Within ML-PBEsol, the (112) surface of Nb2Au (I4/mcm) is found to have a surface energy σ of 2.2 J m-2.
a rhombohedral AlLaGe3O9(0001) slab (R-3) was studied in ML-r2SCAN, where its surface energy σ equals 1.1 J m-2.
a triclinic BiSbO2S(1-10) slab (P-1) was studied in ML-r2SCAN+rVV10, where its surface energy σ equals 0.4 J m-2.
Within ML-r2SCAN, a monoclinic Sn3B2C3(11-1) slab (P2/m) is found to have a surface energy σ of 0.7 J m-2.
Within ML-r2SCAN, a monoclinic Zn3AlPt4(001) slab (Cm) is found to have a surface energy σ of 1.4 J m-2.
a monoclinic AlZn2SbTe2(001) slab (Cc) was studied in ML-r2SCAN+rVV10, where its surface energy σ equals 0.6 J m-2.
The (210) surface of Ag2Ga2Se3S (C2) was studied in ML-r2SCAN, where its surface energy σ equals 0.4 J m-2.
The (100) surface of monoclinic tribarium tungstate (Ba3WO6) (C2/m) was studied in ML-r2SCAN, where its surface energy σ equals 0.7 J m-2.
The (201) surface of Nd2Be2SiO7 (P-421m) was studied in ML-r2SCAN, where its surface energy σ equals 1.3 J m-2.
an orthorhombic Sn11Pd4Li3(031) slab (Amm2) was studied in ML-r2SCAN, where its surface energy σ equals 0.6 J m-2.
Within ML-r2SCAN, a cubic OsV3N(110) slab (Pm-3m) is found to have a surface energy σ of 3.0 J m-2.
The (100) surface of cubic yttrium monosulfide (YS) (Fm-3m) was studied in ML-PBEsol, where its surface energy σ equals 0.7 J m-2.